Properties predicted by machine learning for materials that may not exist:

We ran ML-r2SCAN+rVV10 with HSE06 band edges on an Y2C(0001)/YNiBi(110) stack (remark: this method failed a lab check) and found that its E_c − E_F at the interface is 0.14 eV.

We ran ML-r2SCAN+rVV10 with HSE06 band edges on a W2B(001)/BaWO4(101) stack (remark: this method failed a lab check) and found that its E_c − E_F at the interface is 1.26 eV.